{"compound": "K₀.₅Ag₀.₅Ta₀.₅Nb₀.₅O₃/SrSn₀.₅Hf₀.₅O₃ heterojunction grown on K₀.₅Na₀.₅TaO₃(001)", "method": "an ML model of a dielectric-dependent hybrid + spin-orbit coupling", "remark": "this method failed a lab check", "VBM of the first layer relative to the second layer [eV]": 0.91}
{"compound": "Ba2Zn4SbSi3", "space_group": "P4mm", "method": "ML-DFT-r2SCAN", "predicted band gap [eV]": 0.00}
{"compound": "TlMoO₄ (thallium molybdenum oxide)", "space_group": "P3̄m1, trigonal", "system": "(0001) surface", "method": "an ML model of the study of adsorption in HSE06+D4 (starting from r²SCAN's structures)", "H adsorption energy (HSE06+D4) [eV]": 0.29}
{"compound": "intermetallic Rb₂EuMgBi₂", "space_group": "P4̄m2, tetragonal", "system": "(103) surface", "method": "ML-r²SCAN+rVV10", "ionization potential [eV]": 2.17}